formula; theory; remark; unrelaxed W_sep [J/m2]
crystalline Ta3ZrN4 on amorphous SiO2; ML-r2SCAN meta-GGA; a learned potential made the glass; 0.56
largely disordered Ca3Mo on amorphous Al2O3; ML-r2SCAN meta-GGA; a learned potential made the glass; 3.49
amorphous Al2O3 with a Sb3Ru overlayer; ML-r2SCAN meta-GGA; a learned potential made the glass; 0.16
amorphous Al2O3 with a crystalline NbZrC2 overlayer, with 2 interfacial O atoms per nm²; ML-r2SCAN meta-GGA; a learned potential made the glass; 2.76
amorphous Al2O3 with a Rh3Hf overlayer; ML-r2SCAN meta-GGA; a learned potential made the glass; 1.96
amorphous ZrO2 with a NiSc overlayer; ML-r2SCAN meta-GGA; a learned potential made the glass; 3.89
amorphous ZrO2 with a crystalline NbYC2 overlayer; ML-r2SCAN meta-GGA; a learned potential made the glass; 2.98
largely disordered TiZr on amorphous HfSiO4; ML-r2SCAN meta-GGA; a learned potential made the glass; 3.51
crystalline Zr3ZnN4 on amorphous ZrO2 with 4.5 O/nm² between them; ML-r2SCAN meta-GGA; a learned potential made the glass; 5.20
amorphous ZrO2 with a SrZr overlayer, with 7 interfacial O atoms per nm²; ML-r2SCAN meta-GGA; a learned potential made the glass; 3.31
amorphous ZrO2 with a Hf3Ni overlayer; ML-r2SCAN meta-GGA; a learned potential made the glass; 4.28
amorphous SiO2 with an Os3Re overlayer; ML-r2SCAN meta-GGA; a learned potential made the glass; 0.96